## LiYbO2 (R-3m, no. 166)
ML-PBEsol+U results
remark: without LO-TO splitting
highest-frequency Γ mode without LO–TO splitting: 540 cm-1

## CaInGaS2O2 (P-1, no. 2), Ca interstitial migration, ion charge: 2, path: the easiest
ML-r2SCAN on a learned potential's paths results
activation barrier for hopping: 0.79 eV